Estimated by a model fitted to DFT

{"compound": "2H-WSe2", "space_group": "P63/mmc", "system": "Zn on W's site next to Zn on W's site", "method": "surrogate HSE06", "charge-conserving binding energy for Zn_W(-1) + Zn_W(0) → Zn_W–Zn_W(-1) [eV]": 1.02}
{"compound": "zircon-type HfSiO4", "system": "In on Hf's site next to Re on Si's site", "method": "surrogate HSE06", "remark": "shallow levels aren't counted", "thermodynamic 0/-1 level above the valence band [eV]": 4.66}
{"compound": "wurtzite GaN", "space_group": "P63mc", "system": "nearest-neighbor pair of a Mn atom at an interstitial site and an As atom occupying a N site", "method": "estimated HSE06", "energy released by the reaction As_N(0) + Mn_i(+2) → As_N–Mn_i(+2) [eV]": 0.35}
{"compound": "ZnS", "system": "diffusing Li interstitials with charge +1, zinc-blende", "method": "ML-predicted r2SCAN", "migration barrier [eV]": 0.58}